Estimated by a model fitted to DFT

With ML-r²SCAN+rVV10, we obtain for Ta(110)/ScNiSb(110) (remark: this method failed a lab check: work of separation) a W<sub>sep</sub> of 3.06 J/m^2.
With ML-r²SCAN+rVV10, we obtain for Hf(0001) in contact with KMgF<sub>3</sub>(110) (cubic perovskite type) (remark: this method failed a lab check: a work of adhesion's change between two substrates) a W<sub>sep</sub> of 0.96 J/m^2.